Machine-learning estimates for materials that may not exist (not simulated directly):

PtSb on F-terminated diamond(110) / ML-r2SCAN with HSE06 band edges (remark: this method failed a lab check) / n-type Schottky barrier: 1.00 eV
film of Ta3Au on Si(100) / ML-r2SCAN with HSE06 band edges (remark: this method failed a lab check) / n-type Schottky barrier: 0.37 eV